Estimates for ideal, clean interfaces

cubic InSb (110) on rhombohedral SrCN$_2$ (01$\bar{1}$2) | ML-r2SCAN+rVV10 | W$_{sep}$: 0.34 J m-2
hexagonal TaSi$_2$ (10$\bar{1}$0) on cubic Pd$_3$Sn (100) | ML-r2SCAN+rVV10 | W$_{sep}$: 4 J m-2
C15 YRh$_2$ (110) on rhombohedral Ga$_2$O$_3$ (10$\bar{1}$1) | ML-r2SCAN+rVV10 (remark: this method failed a lab check: work of separation) | W$_{sep}$: 2.79 J m-2
hexagonal LaZn$_5$ (0001) on orthorhombic Si$_2$N$_2$O (110) | ML-r2SCAN+rVV10 (remark: this method failed a lab check: work of separation) | W$_{sep}$: 2.03 J m-2
trigonal HfS$_2$ (0001) on δ-ZnCl$_2$ (100) | ML-r2SCAN+rVV10 | W$_{sep}$: 0.32 J m-2
Pm-3m LaSn3(110) on Cmcm Nb2B3(010) | ML-r2SCAN+rVV10 | W$_{sep}$: 2.84 J m-2
bcc V (100) on monoclinic Ba$_2$ZnO$_3$ (001) | ML-r2SCAN+rVV10 (remark: this method failed a lab check: work of separation) | W$_{sep}$: 1.55 J m-2
hexagonal Co (10$\bar{1}$1) on trigonal Sc$_2$C (0001) | ML-r2SCAN+rVV10 | W$_{sep}$: 3.53 J m-2
tetragonal TiSb$_2$ (110) on cubic SrTl (111) | ML-r2SCAN+rVV10 | W$_{sep}$: 1.65 J m-2
tetragonal CoSn$_2$ (101) on trigonal Ti$_3$O (10$\bar{1}$1) | ML-r2SCAN+rVV10 | W$_{sep}$: 3.38 J m-2
tetragonal NiSi$_3$P$_4$ (100) on rhombohedral LaAlO$_3$ (01$\bar{1}$2) | ML-r2SCAN+rVV10 | W$_{sep}$: 1.38 J m-2
cubic Fe$_4$N (111) on hexagonal Ru (0001) | ML-r2SCAN+rVV10 | W$_{sep}$: 5.45 J m-2
AgMg (110)/RuB$_2$ (210) interface | ML-r2SCAN+rVV10 (remark: this method has passed no lab check, and failed one on pairs that react) | W$_{sep}$: 2.58 J m-2
cubic HfN (100) on α2-Ti$_3$Al (10$\bar{1}$0) | ML-r2SCAN+rVV10 | W$_{sep}$: 3.11 J m-2
P213 PdGa(100) on R-3m SrNiF6(10-10) | ML-r2SCAN+rVV10 (remark: this method failed a lab check: work of separation) | W$_{sep}$: 1.72 J m-2
orthorhombic ScGe (111) on tetragonal Zr$_3$Si (100) | ML-r2SCAN+rVV10 | W$_{sep}$: 2.62 J m-2
P-3m1 MgBr2(0001) on R-3m SnSb2Te4(0001) | ML-r2SCAN+rVV10 | W$_{sep}$: 0.18 J m-2
Ce (111)/graphite-type C (0001) interface | ML-r2SCAN+rVV10 (remark: this method failed its lab check) | W$_{sep}$: 0.6 J m-2
orthorhombic BaCu$_2$Se$_2$ (100) on rhombohedral RbDyS$_2$ (0001) | ML-r2SCAN+rVV10 | W$_{sep}$: 0.55 J m-2
orthorhombic Zr$_3$AlN (010) on trigonal CaZn$_2$P$_2$ (10$\bar{1}$1) | ML-r2SCAN+rVV10 (remark: this method failed a lab check: work of separation) | W$_{sep}$: 2.29 J m-2
tetragonal Hf$_2$Ge (112) on trigonal Co$_2$AlSi$_2$ (0001) | ML-r2SCAN+rVV10 | W$_{sep}$: 3.25 J m-2
fluorite-type NiSi$_2$ (111) on cubic NaF (100) | ML-r2SCAN+rVV10 (remark: this method failed a lab check: work of separation) | W$_{sep}$: 0.4 J m-2
hexagonal SrPd$_5$ (0001) on palmierite-type Ba$_3$P$_2$O$_8$ (0001) | ML-r2SCAN+rVV10 (remark: this method failed a lab check: work of separation) | W$_{sep}$: 1.08 J m-2
Sb(0001) on Nb2C(01−11) (anti-CdI2 structure) | ML-r2SCAN+rVV10 (remark: this method has passed no lab check, and failed one on pairs that react) | W$_{sep}$: 1.54 J m-2